Mg6NiRu5 [Immm] by ML-r2SCAN -> free-carrier plasma frequency 4.43 eV
Na2Ga2Bi2P4O16(OH)2 [P1] by ML-r2SCAN -> ε_elec from r2SCAN 3.27
LaFeRhGa2(112) surface [P4/nmm] by an ML model of the study of adsorption in HSE06+D4 (starting from r2SCAN+rVV10's structures) -> ΔE_ads of O (HSE06-D4) -1.22 eV
Ag(110)/WSSe monolayer (Se side down) junction by ML-r2SCAN+rVV10 -> ideal work of separation (unrelaxed) 0.67 J/m2
molybdenum containing dissolved indium at 850 kelvin by ML-r2SCAN -> GB segregation free energy -0.90 eV
IrBiSb [P21/c], (100) surface by ML-RPBE -> RPBE ΔE_ads(*Cl) -0.33 eV
Hf(10-10)/arsenene monolayer junction by ML-r2SCAN+rVV10 -> ideal work of separation (unrelaxed) 5.26 J/m2
Li2NiOF2 [P4/nmm] by ML-r2SCAN+rVV10 -> effective mass of electrons 4.0 m_0